Estimated by a model fitted to DFT

Ba on Zr's site next to W on Zr's site in monoclinic ZrO2 (P21/c) was studied in ML-HSE06 hybrid DFT (remark: shallow levels aren't counted), where its (0/-) charge transition level above the VBM equals 3.44 eV.
A Pd–Sn defect pair (Pd_Si–Sn_Ge) in zinc-blende Si0.5Ge0.5 (F-43m) (ordered alloy) was studied in surrogate HSE06 hybrid DFT (remark: shallow levels aren't counted), where its (+/0) charge transition level above the VBM equals 0.11 eV.
A La–vacancy defect pair (La_Zr–V_O) in zircon (ZrSiO4) was studied in ML-predicted HSE06 hybrid DFT (remark: shallow levels aren't counted), where its (+/-) charge transition level above the VBM equals 3.76 eV.
A C–Al defect pair (C_O–Al_i) in theta-alumina was studied in ML-HSE06 hybrid DFT (remark: shallow levels aren't counted), where its (0/-) charge transition level above the VBM equals 5.88 eV.
Within ML-estimated HSE06 hybrid DFT, a Se–Mn defect pair (Se_Si–Mn_i) in silicon (Si) (remark: shallow levels aren't counted) is found to have a (+/0) charge transition level above the VBM of 1.05 eV.
Lu on Hf's site next to interstitial K in monoclinic HfO2 (P21/c) was studied in ML-predicted HSE06 hybrid DFT (remark: shallow levels aren't counted), where its (0/2-) charge transition level above the VBM equals 5.68 eV.
As on O's site next to Ti on Sn's site in alpha-SnO (P4/nmm) was studied in surrogate HSE06 hybrid DFT (remark: shallow levels aren't counted), where its (0/-) charge transition level above the VBM equals 0.27 eV.
Sc on Ga's site next to W on Ga's site in wurtzite GaN (P63mc) was studied in surrogate HSE06 hybrid DFT (remark: shallow levels aren't counted), where its (3+/2+) charge transition level above the VBM equals 1.21 eV.